Estimated by a model fitted to DFT

Cu(110) on top of BaSnF6(10-10) by ML-predicted r2SCAN+rVV10 (remark: this method failed a lab check: work of separation) → interface separation energy 0.42 J/m²
Bi(0001) on top of FePt(101) by ML-predicted r2SCAN+rVV10 → interface separation energy 1.59 J/m²
Pm-3m LaZn(110) on Pbcn W2C(010) by ML-predicted r2SCAN+rVV10 → interface separation energy 3.64 J/m²
P63/mmc Zr(0001) on I4/mmm WSi2(001) by ML-predicted r2SCAN+rVV10 → interface separation energy 4.44 J/m²
CuInO2(01-12) on top of SrY2O4(100) by ML-predicted r2SCAN+rVV10 → interface separation energy 1.33 J/m²
Li2PdO2(001) on top of MgO(100) by ML-predicted r2SCAN+rVV10 → interface separation energy 1.07 J/m²
ThN(100) on top of Ca3BN3(110) by ML-predicted r2SCAN+rVV10 (remark: this method failed a lab check: work of separation) → interface separation energy 1.56 J/m²
Sb(0001) on top of TiO(20-1) by ML-predicted r2SCAN+rVV10 → interface separation energy 1.07 J/m²
TbZn(110) on top of BaPd(010) by ML-predicted r2SCAN+rVV10 → interface separation energy 1.3 J/m²
Ag2F(01-11) on top of Li2O(111) by ML-predicted r2SCAN+rVV10 (remark: this method failed a lab check: work of separation) → interface separation energy 0.81 J/m²
Ti6Ge5(010) on top of HfB2(10-11) by ML-predicted r2SCAN+rVV10 → interface separation energy 3.38 J/m²
Ti2O(01-11) on top of BiAlO3(11-20) by ML-predicted r2SCAN+rVV10 (remark: this method failed a lab check: work of separation) → interface separation energy 3.61 J/m²
VNi3(001) on top of LiBr(100) by ML-predicted r2SCAN+rVV10 (remark: this method failed a lab check: work of separation) → interface separation energy 0.63 J/m²
TaB(111) (CrB structure)–Ti(0001) interface by ML-predicted r2SCAN+rVV10 (remark: this method has passed no lab check, and failed one on pairs that react) → work of interfacial separation per unit area 5.2 J/m²
ZrN(110) (rock salt structure)–W(110) interface by ML-predicted r2SCAN+rVV10 (remark: this method has passed no lab check, and failed one on pairs that react) → work of interfacial separation per unit area 4.1 J/m²
Zn(10-10) on top of InTaO4(010) by ML-predicted r2SCAN+rVV10 (remark: this method failed a lab check: work of separation) → interface separation energy 1.03 J/m²